Approximate values from a learned model for known or invented materials (not calculations)

| compound | symmetry | case | method | remark | result |
|---|---|---|---|---|---|
| scandium tungsten nitride (ScWN₃) | P2₁/m | tungsten-on-nitrogen antisite | ML-HSE | further charges may be stable | transition level ε(0/+) measured from the VBM 2.29 eV |
| intermetallic Cr₂NiPdRh₂ | P4/mmm | - | ML-r²SCAN | - | predicted energy gap 0.00 eV |
| AgSn3Se3Cl | Pm-3m | (100) surface | ML-r²SCAN+rVV10 | - | surface energy σ 0.27 J m-2 |
| La9Rb2Zr4N18 | C2/m | - | ML-r²SCAN | - | predicted energy gap 0.00 eV |
| SrS(100)/MgGeAs₂(001) junction | - | - | ML-r²SCAN+rVV10 with HSE06 band edges | - | VBO (SrS − MgGeAs₂) -1.68 eV |
| barium cobalt ruthenium oxide (BaCo₂RuO₅) | P6₃mc | - | ML-r²SCAN+U | - | m_h* 4.6 m0 |
| Ba(BF₄)₂ | Fddd | - | ML-r²SCAN | - | ΔH_f -3.49 eV/atom |
| scandium indium oxide (ScInO₃) | Cmc2₁ | - | ML-GW (G0W0 from r²SCAN) | - | predicted energy gap 4.43 eV |
| Ga₃CuGe₈Pt₄ | Cmmm | - | ML-r²SCAN | - | ΔH_f -0.27 eV/atom |
| Cu alloyed with N (T = 900 K) | - | - | ML-r²SCAN | - | grain-boundary segregation free energy ΔG_seg -0.56 eV |
| beryllium lead oxide (BePb₂O₃) | Cc | - | ML-r²SCAN | - | bulk elastic modulus 34.7 GPa |
| CaSnRuO6 | P-31c | (0001) surface | ML-r²SCAN | - | E_vac − E_F 6.26 eV |
| Re(0001) on YOF(0001) (rhombohedral oxyfluoride structure) | - | - | ML-r²SCAN+rVV10 with HSE06 band edges | - | E_c − E_F at the interface 2.97 eV |
| amorphous SiO2/HfO2 with an oxide layer of 75% Dy and 25% Ti | - | - | ML-r²SCAN | a learned potential made the glass; this method failed a lab check; the HfO2 is largely crystalline | change in threshold voltage -0.279 V |
| BL GeI₂ | - | - | ML-r²SCAN+rVV10 | this method failed a lab check | work of separation 0.202 J m-2 |
| LaCd₂Ge₂As₃P₆ | Pnma | - | ML-DD-RSH-CAM with spin-orbit coupling | - | predicted energy gap 1.11 eV |
| interface between HfCo₂ and β-Ga₂O₃(100) | - | - | ML-r²SCAN with HSE06 band edges | this method failed a lab check | E_c − E_F at the interface 0.15 eV |
| intermetallic Zn₃Mo₂ (221) surface | P4/mbm | - | ML-r²SCAN | - | surface energy σ 1.83 J m-2 |
| interface between Y₅Ge₃ and Si(111) | - | - | ML-r²SCAN | - | interfacial energy 0.24 J m-2 |
| C₈H₁₀N₂O₇S | P-1 | - | ML-GW (G0W0 from r²SCAN) | - | predicted energy gap 5.52 eV |
| MgWO₄(010)/Ca₅P₃O₁₂F(0001) junction | - | - | ML-r²SCAN+rVV10 with HSE06 band edges | - | VBO (MgWO₄ − Ca₅P₃O₁₂F) -0.14 eV |
| gallium tantalum oxide (GaTaO₄) | P2/c | neutral oxygen vacancy, O-rich | ML-r²SCAN | - | formation energy 5.60 eV |
| (Gd,Yb)O_x-inserted amorphous SiO₂/HfO₂ (inserted cations: 50% Gd, 50% Yb) | - | - | ML-r²SCAN | a learned potential made the glass; this method failed a lab check; the HfO2 is largely crystalline | change in threshold voltage -0.374 V |
| gold magnesium hafnium sulfide (Au₂MgHfS₄) | Pmn2₁ | V_{Au} migration, ion charge: 1, path: the easiest | ML-r²SCAN on a learned potential's paths | - | diffusion barrier 0.57 eV |